| Crystal | Theory | Remark | Result |
|---|---|---|---|
| gallium(010)/olivine-structured beryllium aluminate (101) | ML-r2SCAN+rVV10 with HSE06 band edges | - | Schottky barrier height for electrons 4.2 eV |
| Nb(110) on PbF2(111) (fluorite structure) | ML-r2SCAN+rVV10 | this method failed a lab check | W_sep 1.4 J/m² |